Machine-learning estimates, not calculations

Formula & Space group & Case & Functional & Result \\
\hline
IGZO & P2/m & pair made of a Ti substitutional on In and a missing In atom, an ordered alloy & surrogate HSE & binding energy of the complex (positive means attraction) for ($\mathrm{Ti_{In}}$-$\mathrm{v_{In}}$)′ formed from $\mathrm{Ti_{In}}^{•}$ + $\mathrm{v_{In}}$′′ 1.12 eV \\
gallium nitride & - & pair made of a Sn substitutional on Ga and Li in an interstitial position & surrogate HSE & binding energy of the complex (positive means attraction) for ($\mathrm{Sn_{Ga}}$-$\mathrm{Li_{i}}$)$^{×}$ formed from $\mathrm{Sn_{Ga}}^{•}$ + $\mathrm{Li_{i}}^{•}$ + 2 e⁻ -0.13 eV \\
zinc oxide & - & pair made of a Mg substitutional on Zn and a N substitutional on O & ML-predicted HSE & binding energy of the complex (positive means attraction) for E$_{F}$ at the VBM -0.12 eV \\
beta-gallium(III) oxide & C2/m & pair made of a Be substitutional on Ga and Cr in an interstitial position & surrogate HSE & binding energy of the complex (positive means attraction) for ($\mathrm{Be_{Ga}}$-$\mathrm{Cr_{i}}$)$^{••}$ formed from $\mathrm{Be_{Ga}}$′ + $\mathrm{Cr_{i}}^{•••}$ 2.25 eV \\
m-hafnia & - & pair made of a Sc substitutional on Hf and N in an interstitial position & estimated HSE & binding energy of the complex (positive means attraction) for ($\mathrm{Sc_{Hf}}$-$\mathrm{N_{i}}$)$^{••}$ formed from $\mathrm{Sc_{Hf}}$′ + $\mathrm{N_{i}}^{•••}$ 1.4 eV \\
cubic indium(III) oxide & - & pair made of a B substitutional on In and a Ba substitutional on In & ML-predicted HSE & binding energy of the complex (positive means attraction) for E$_{F}$ at midgap 0.68 eV \\
2H-WS2 & P63/mmc & interstitial Li next to interstitial N & estimated HSE & binding energy of the complex (positive means attraction) for ($\mathrm{Li_{i}}$-$\mathrm{N_{i}}$)$^{×}$ formed from $\mathrm{Li_{i}}^{•}$ + $\mathrm{N_{i}}$′ 1.17 eV \\
zinc telluride & - & pair made of a N substitutional on Te and a W substitutional on Zn & ML-estimated HSE & binding energy of the complex (positive means attraction) for E$_{F}$ at midgap 0.59 eV \\
molybdenite (molybdenum disulphide) & P6$_{3}$/mmc & pair made of a N substitutional on S and a Si substitutional on Mo & surrogate HSE & binding energy of the complex (positive means attraction) for ($\mathrm{N_{S}}$-$\mathrm{Si_{Mo}}$)′′ formed from $\mathrm{N_{S}}$′ + $\mathrm{Si_{Mo}}$′ -0.27 eV \\
silicon & - & pair made of N in an interstitial position and Na in an interstitial position & surrogate HSE & binding energy of the complex (positive means attraction) for ($\mathrm{N_{i}}$-$\mathrm{Na_{i}}$)$^{×}$ formed from $\mathrm{N_{i}}$′ + $\mathrm{Na_{i}}^{•}$ 1.2 eV \\
hafnium silicate & I4$_{1}$/amd & pair made of a P substitutional on Si and an Y substitutional on Si & ML-HSE & binding energy of the complex (positive means attraction) for neutral defects 6.07 eV \\
aluminum nitride & - & pair made of a K substitutional on Al and K in an interstitial position & surrogate HSE & binding energy of the complex (positive means attraction) for neutral defects 5.17 eV \\
indium phosphide & - & pair made of an As substitutional on In and a La substitutional on In & ML-predicted HSE & binding energy of the complex (positive means attraction) for ($\mathrm{As_{In}}$-$\mathrm{La_{In}}$)$^{×}$ formed from $\mathrm{As_{In}}^{×}$ + $\mathrm{La_{In}}^{×}$ 0.34 eV \\
cubic Y2O3 & Ia-3 & C on O's site next to In on Y's site & surrogate HSE & binding energy of the complex (positive means attraction) for ($\mathrm{C_{O}}$-$\mathrm{In_{Y}}$)′ formed from $\mathrm{C_{O}}$′ + $\mathrm{In_{Y}}^{×}$ 0.84 eV \\
aluminum arsenide & - & pair made of a Mo substitutional on Al and a missing As atom & ML-predicted HSE & binding energy of the complex (positive means attraction) for E$_{F}$ at midgap 1.36 eV \\
α-quartz GeO2 & P3121 & Sr on Ge's site next to Te on O's site & estimated HSE & binding energy of the complex (positive means attraction) for ($\mathrm{Sr_{Ge}}$-$\mathrm{Te_{O}}$)$^{•••}$ formed from $\mathrm{Sr_{Ge}}^{•}$ + $\mathrm{Te_{O}}^{••}$ 4.98 eV \\
ordered Hf$_{0.5}$Zr$_{0.5}$O$_{2}$ & Pc & pair made of a Sc substitutional on Zr and a Ta substitutional on Hf, an ordered alloy & surrogate HSE & binding energy of the complex (positive means attraction) for ($\mathrm{Sc_{Zr}}$-$\mathrm{Ta_{Hf}}$)$^{•}$ formed from $\mathrm{Sc_{Zr}}^{×}$ + $\mathrm{Ta_{Hf}}^{•}$ 0.09 eV \\
monoclinic zirconium dioxide & - & pair made of a Ca substitutional on Zr and Mn in an interstitial position & ML-estimated HSE & binding energy of the complex (positive means attraction) for ($\mathrm{Ca_{Zr}}$-$\mathrm{Mn_{i}}$)′ formed from $\mathrm{Ca_{Zr}}$′′ + $\mathrm{Mn_{i}}^{•}$ 0.82 eV \\
tetragonal tin monoxide & - & pair made of a Fe substitutional on Sn and a Mo substitutional on Sn & surrogate HSE & binding energy of the complex (positive means attraction) for E$_{F}$ at midgap 0.08 eV \\
α-aluminum oxide & R$\bar{3}$c & pair made of a Na substitutional on Al and a W substitutional on Al & estimated HSE & binding energy of the complex (positive means attraction) for neutral defects 7.94 eV \\
C & Fd-3m & interstitial Cl next to interstitial Mn & estimated HSE & binding energy of the complex (positive means attraction) for ($\mathrm{Cl_{i}}$-$\mathrm{Mn_{i}}$)′ formed from $\mathrm{Cl_{i}}$′ + $\mathrm{Mn_{i}}^{×}$ 2.24 eV \\
3C-silicon carbide & F$\bar{4}$3m & pair made of a Sc substitutional on Si and a missing C atom & ML-HSE & binding energy of the complex (positive means attraction) for ($\mathrm{Sc_{Si}}$-$\mathrm{v_{C}}$)$^{•}$ formed from $\mathrm{Sc_{Si}}$′ + $\mathrm{v_{C}}^{••}$ 2.46 eV \\
cassiterite (tin dioxide) & - & pair made of a Ge substitutional on Sn and N in an interstitial position & ML-predicted HSE & binding energy of the complex (positive means attraction) for ($\mathrm{Ge_{Sn}}$-$\mathrm{N_{i}}$)$^{••}$ formed from $\mathrm{Ge_{Sn}}^{×}$ + $\mathrm{N_{i}}^{••}$ 0.55 eV \\
rhombohedral LAO & R$\bar{3}$c & pair made of a Fe substitutional on Al and Li in an interstitial position & estimated HSE & binding energy of the complex (positive means attraction) for ($\mathrm{Fe_{Al}}$-$\mathrm{Li_{i}}$)$^{×}$ formed from $\mathrm{Fe_{Al}}$′ + $\mathrm{Li_{i}}^{•}$ 0.41 eV \\